# Values estimated by a neural network for possibly hypothetical materials (not first-principles results)

ML-DFT-r2SCAN gives largely disordered AgPb on amorphous SiO2 (remark: a learned potential made the glass) a rigid work of separation of 0.07 J/m^2. ML-r2SCAN+rVV10 gives Mn$_{2}$GeNbSe$_{6}$ [P3m1] an estimated band gap of 0.00 eV. ML-DFT-r2SCAN gives CrBeNd$_{3}$S$_{7}$ [P6$_{3}$] (remark: without LO-TO splitting) a highest phonon wavenumber at q = 0 (without LO–TO splitting) of 533 cm^-1. ML-r2SCAN+rVV10 with HSE06 band edges gives F-43m CdTe(110) on R-3m RbNdSe2(10-14) (remark: 4f levels left out) a valence band offset ΔE$_{v}$ (positive if lower in RbNdSe$_{2}$) of 0.47 eV. ML-r2SCAN with HSE06's shift predicts that In$_{2}$O$_{3}$–WO$_{3}$–Ga$_{2}$O$_{3}$ glass (67.2 mol% In$_{2}$O$_{3}$, 27.6 mol% WO$_{3}$, 5.2 mol% Ga$_{2}$O$_{3}$) (remark: a learned potential made the glass; this method failed a lab check) has an estimated band gap energy by the Tauc method of 3.09 eV. ML-DFT-r2SCAN gives crystalline MoTaC2 on amorphous Al2O3 (remark: a learned potential made the glass) a rigid work of separation of 1.16 J/m^2. ML-DFT-r2SCAN predicts that VMoNi14 [P4/mmm] has a plasma energy ħω_p of 2.69 eV. ML-DFT-r2SCAN predicts that Ru$_{3}$Mo$_{6}$In$_{9}$Er$_{2}$Y$_{9}$ [C2/m] has a bulk modulus K of 91 GPa. ML-DFT-r2SCAN predicts that LuPrO$_{3}$ perovskite has a clamped-ion dielectric permittivity ε(∞) of 4.34. ML-DFT-r2SCAN predicts that La4GaC [Cmc21] has a plasma energy ħω_p of 1.91 eV. ML-HSE06 + spin-orbit coupling predicts that a Zn$_{x}$Cd$_{1-x}$Se (x = 0.4375)/In$_{0.875}$Ga$_{0.125}$As$_{0.3125}$P$_{0.6875}$ heterostructure grown on Zn$_{0.5}$Cd$_{0.5}$Se(001) (remark: this method failed a lab check) has a conduction band offset ΔE$_{c}$ (positive if lower in Zn$_{0.4375}$Cd$_{0.5625}$Se) of -0.05 eV. ML-DFT-r2SCAN predicts that Cr$_{2}$SiAs$_{3}$(001) surface [P$\bar{4}$m2] has a ΔE_O* (r2SCAN) of 0.55 eV. ML-r2SCAN+U predicts that GePb$_{3}$F$_{8}$ [Pbcn] has a bulk modulus K of 49.0 GPa. ML-DFT-r2SCAN predicts that Er/c-BN(001) has a specific interface energy γ$_{i}$ of 0.73 J/m^2. ML-DFT-r2SCAN gives TiRu$_{2}$Sb [Fm$\bar{3}$m] an average linear thermal expansivity at T = 300 K of 9.5 10⁻⁶/K. ML-r2SCAN+rVV10 gives Nb$_{2}$O$_{5}$–Ta$_{2}$O$_{5}$–Ga$_{2}$O$_{3}$ glass (70 mol% Nb$_{2}$O$_{5}$, 17 mol% Ta$_{2}$O$_{5}$, 13 mol% Ga$_{2}$O$_{3}$) (remark: a learned potential made the glass) a mass per unit volume of 4.76 g/cm³.